# Surrogate-model predictions

Compound, Space group, Theory, Electronic permittivity by r2SCAN
yttrium orthoarsenate, I41/amd, ML-r2SCAN, 3.33